Calculated results with some random noise added

[approximate DFT-HSE06] HfO2 (space group Pca21), Ti on Hf's site next to a vacancy of Hf (remark: the host may rearrange around Ti_Hf–v_Hf(-1); Ti_Hf–v_Hf can rearrange into a lower defect; the host may rearrange around v_Hf(-1); v_Hf can rearrange into a lower defect): Eb ((Ti(Hf)-v(Hf))⁻ formed from Ti(Hf)⁰ + v(Hf)⁻, energy released on pairing) = 0.54 eV